| Compound | Symmetry | Case | Functional | Diffusion energy barrier [eV] |
|---|---|---|---|---|
| ZnGa2SnO6 | R3 | O migration by the vacancy mechanism, charge: -2, path: the easiest | ML-HSE06 on a learned potential's paths | 1.22 |
| Ba2SeO5 | I4mm | O migration by the interstitial mechanism, charge: 2, path: the easiest | ML-HSE06 on a learned potential's paths | 0.63 |